Surrogate-model predictions

monoclinic HfO2, single S atom replacing O paired with the Na interstitial at nearest-neighbour distance by ML-HSE06 => binding energy (positive if they attract) (S_O(+4) + Na_i(+1) → S_O–Na_i(+5)) -0.58 eV